- PIr6Ni (C2/m): ML-DFT-r2SCAN current spin polarization 2 %
- IrCoAl<sub>4</sub>NbLi (P1): ML-DFT-r2SCAN resistivity × MFP, worst axis 39.7 ×10⁻¹⁶ Ω m²
- Mg3Mn2Mo5O20 (P21): ML-r²SCAN+U+rVV10 magnetisation μ<sub>0M</sub> 0.001 T
- Ru<sub>5</sub>Ti<sub>2</sub>Zr<sub>6</sub>Hf<sub>2</sub>C<sub>4</sub> (Cm): ML-DFT-r2SCAN predicted SOC-corrected band gap 0.00 eV
- Ti<sub>2</sub>GeNiPt<sub>2</sub>Ga<sub>2</sub> (P-4m2): ML-DFT-r2SCAN Debye temperature T<sub>D</sub> 250 K
- AgMgSc (I4mm): ML-DFT-r2SCAN density of states at the Fermi level 0.648 per eV per atom
- VNa<sub>3</sub>O<sub>3</sub>S (R3c): ML-DFT-r2SCAN electron m* (∥ c) 6.8 m_0
- Bi<sub>4</sub>Cs<sub>6</sub>O<sub>9</sub> (P-1): ML-r²SCAN shifted to the HSE06 gap index of refraction for c-polarized light (589 nm) 1.97